Task: estimate the ML-DFT (r2SCAN) result for non-crystalline MgO₀.₅₄₂N₀.₃₀₅ (remark: a learned potential made the glass).
Answer: formation energy -1.87 eV/atom

Task: estimate the ML-DFT (r2SCAN) result for amorphous Al60Sb34La6 oxide (remark: a learned potential made the glass).
Answer: formation energy -2.67 eV/atom

Task: estimate the ML-DFT (r2SCAN) result for non-crystalline La₀.₆Si₀.₄O₁.₀₅₄N₀.₄₃₁ (remark: a learned potential made the glass).
Answer: formation energy -2.82 eV/atom

Q: What does ML-r2SCAN+D3 give for non-crystalline As₂₃Ge₃₀Se₄₇ (remark: a learned potential made the glass)?
A: The formation energy is -0.08 eV/atom.

Q: What does ML-r2SCAN+D3 give for amorphous Ge19Si17Se64 (remark: a learned potential made the glass)?
A: The formation energy is -0.28 eV/atom.

Task: estimate the ML-DFT (r2SCAN) result for amorphous Si72La16Ti12 oxide (remark: a learned potential made the glass).
Answer: formation energy -3.07 eV/atom

Task: estimate the ML-r2SCAN+D3 result for non-crystalline Ge₁₄As₃S₇₄Se₉ (remark: a learned potential made the glass).
Answer: formation energy -0.07 eV/atom

Task: estimate the ML-DFT (r2SCAN) result for non-crystalline Si₀.₇₈Mg₀.₂₂O₁.₃₈₄N₀.₂₆₄ (remark: a learned potential made the glass).
Answer: formation energy -2.57 eV/atom